Rough figures, taken from calculations and perturbed at random

approximate hybrid DFT (HSE06) run on monoclinic ZrO2 (space group P21/c), Hf on Zr's site next to interstitial H finished: pair binding energy (neutral defects, > 0 is attractive) = -0.29 eV
approximate hybrid DFT (HSE06) run on beta-gallium oxide (space group C2/m), substitutional Mg on the Ga site neighboring substitutional Mg on the Ga site finished: donor ionization energy (+1/0) = 3.82 eV
approximate hybrid DFT (HSE06) run on ferroelectric orthorhombic hafnium oxide, substitutional Zr on the Hf site neighboring substitutional Si on the Hf site finished: pair binding energy (Si_Hf^+1 + Zr_Hf^0 -> (Si_Hf–Zr_Hf)^+1, > 0 is attractive) = 0.27 eV
approximate hybrid DFT (HSE06) run on cubic Y2O3 (space group Ia-3), F on O's site next to a vacancy of Y (remark: the host may rearrange around F_O–v_Y(+1)) finished: charge-state transition level (+1/-2) referenced to the VBM = 1.62 eV
approximate hybrid DFT (HSE06) run on indium phosphide, H in an interstitial position neighboring substitutional Se on the P site finished: pair binding energy (neutral defects, > 0 is attractive) = 0.77 eV
approximate hybrid DFT (HSE06) run on 4H-SiC (space group P63mc), Mg on Si's site next to N on C's site finished: charge-state transition level (+1/0) referenced to the VBM = 0.14 eV
approximate hybrid DFT (HSE06) run on magnesium oxide, substitutional Sc on the Mg site neighboring substitutional N on the O site finished: pair binding energy (N_O^-1 + Sc_Mg^+1 -> (N_O–Sc_Mg)^0, > 0 is attractive) = 0.68 eV
approximate hybrid DFT (HSE06) run on ordered Hf0.5Zr0.5O2 (space group Pc), interstitial Cr (Cr_i) diffusion, ordered ferroelectric, neutral charge state, unpaired electrons: 2 (remark: If the spin changes on the way, to 4 unpaired electrons, the barrier in r2SCAN could be as low as 1.94 eV; If the spin changes on the way, to 4 unpaired electrons, the barrier in HSE06 could be as low as 1.79 eV) finished: migration barrier Em in the [1 0 0] direction = 1.86 eV
approximate DFT (r2SCAN) run on molybdenum disulfide (space group P63/mmc), interstitial Si (Si_i) diffusion, bulk 2H, neutral charge state finished: migration barrier in the (0 0 1) plane = 0.24 eV
approximate hybrid DFT (HSE06) run on aluminum arsenide, interstitial Au (Au_i) diffusion, 1- charge state finished: three-dimensional migration energy = 0.88 eV
approximate hybrid DFT (HSE06) run on wurtzite GaN (space group P63mc), Sc on Ga's site next to a vacancy of Ga (remark: Sc_Ga–v_Ga can rearrange into a lower defect) finished: pair binding energy (Sc_Ga^0 + V_Ga^0 -> (Sc_Ga–V_Ga)^0, > 0 is attractive) = -0.13 eV
approximate DFT (r2SCAN) run on tin dioxide (space group P42/mnm), migration of the Cl_O–V_O pair, rutile, 1+ charge state (remark: The lowest form has the vacancy as far from the guest as the definition allows, so they may repel, and be kept together only by the definition) finished: migration barrier Em in the [0 0 1] direction = 3.59 eV